Task: estimate the ML-r2SCAN meta-GGA result for LaRh2Ga2 in #139.
Answer: shear modulus 45.6 GPa

Task: estimate the ML-r2SCAN with hybrid band edges result for amorphous B0.6Hf0.4O1.7 on top of InGaSb2 (remark: a learned potential made the glass; this method failed a lab check).
Answer: electron barrier 3.75 eV

Task: estimate the ML-r2SCAN+rVV10 result for the (01-12) surface of BaLa3SbTe3 in R3m.
Answer: work function 2.91 eV

Q: What does ML-r2SCAN meta-GGA give for amorphous SiO2/HfO2 with an oxide layer of 75% Be and 25% Tb (remark: a learned potential made the glass; this method failed a lab check; the HfO2 is largely crystalline)?
A: The threshold shift is -0.086 V.

Q: What does ML-r2SCAN+rVV10 give for BaSrInAgTe5 in P-1?
A: The mean electron mass is 0.44 m_e.

Q: What does ML-r2SCAN with HSE06's shift give for amorphous Si96Cu4 oxynitride with 51% N (remark: a learned potential made the glass; this method failed a lab check)?
A: The predicted Tauc gap is 4.59 eV.

Task: estimate the ML-r2SCAN meta-GGA result for BaCo2O4 in P21/c (remark: without LO-TO splitting).
Answer: top optical phonon 736 cm-1

Task: estimate the ML-r2SCAN meta-GGA result for the (120) face of Cr8ON3 in #10.
Answer: work function 3.90 eV